formula	symmetry	theory	estimated band gap [eV]
triclinic Rb-Li-Sn compound Rb2LiSn4	P-1, No. 2	ML-HSE06	0.9
orthorhombic barium silver tin phosphide (Ba5Ag15Sn7P15)	Pmm2, No. 25	ML-HSE06	0.1